At the ML-r²SCAN level, Zr₆CuIr₁₄ (Pmm2, #25) shows a bulk modulus B_0 of 266 GPa.
According to ML-r²SCAN, the (31-1) surface of Ba2Ni8Al (C2/m) has a WF of 2.97 eV.
At the ML-r2SCAN+rVV10 with HSE06 band edges level, a film of CuZn(110) on rutile-structured TiO₂(100) shows a φ_Bn of 0.29 eV.
According to ML-r²SCAN, S at infinite dilution in silver has a solution enthalpy referenced to the pure solute element of 0.40 eV.
According to ML-r2SCAN+rVV10 with HSE06 band edges, cubic Cu₃Au(111) deposited on orthorhombic Sr₃SiO(100) (remark: this method failed a lab check) has a φ_Bn of 0.77 eV.
According to ML-r²SCAN, AlCo₂SiPd₂ (P4/nmm, #129) has an estimated energy band gap of 0.00 eV.
According to ML-HSE06 with spin–orbit coupling, the In₀.₃₁₂₅Al₀.₆₈₇₅N–Al₀.₅₆₂₅Ga₀.₄₃₇₅N heterointerface, coherently strained to (101̄0)-oriented In₀.₁₈₇₅Ga₀.₈₁₂₅N (remark: this method failed a lab check) has a CBM of Al₀.₅₆₂₅Ga₀.₄₃₇₅N relative to In₀.₃₁₂₅Al₀.₆₈₇₅N of 0.60 eV.
According to ML-r²SCAN, Sc₃TbC₂N₂ (P6₃/mmc, #194) has a bulk modulus B_0 of 172 GPa.
At the ML-r2SCAN+rVV10 level, a film of Al(001) on CeO₂(110) (remark: this method failed a lab check) shows a work of separation (WoS) of 2.08 J/m^2.
At the ML-r2SCAN+rVV10 level, the Tl₂BeCl₄ (0 0 1) surface (P2₁/m, #11) shows an ionization potential of 6.52 eV.
At the ML-r²SCAN level, FeNi₂ (C2/c, #15) shows a plasma frequency of 6.24 eV.
According to an ML model of a dielectric-dependent hybrid with spin–orbit coupling, the β-Al₀.₅Ga₁.₅O₃–β-Al₁.₂₅In₀.₂₅Ga₀.₅O₃ heterointerface, coherently strained to (001)-oriented β-AlGaO₃ (remark: this method failed a lab check) has a CBM of β-Al₁.₂₅In₀.₂₅Ga₀.₅O₃ relative to β-Al₀.₅Ga₁.₅O₃ of 0.23 eV.
At the ML-r²SCAN level, the Ca₂TiSnSi₂O₁₀ (1 0 0) surface (P1̄, #2) shows a surface energy per unit area of 0.89 J/m^2.
At the ML-r2SCAN+rVV10 level, monolayer ZrNCl on IrTe2 shows an unrelaxed work of adhesion of 0.22 J/m^2.
At the ML-r²SCAN level, a neutral O vacancy in Gd4Hf2MgAgAs7O25 (P-1) (O-rich) shows a formation energy E_f of 2.99 eV.
At the ML-r2SCAN+rVV10 level, amorphous Ta85N12C3 at 2.488 g/cm³ (remark: a learned potential made the glass) shows a formation energy per atom of 0.02 eV/atom.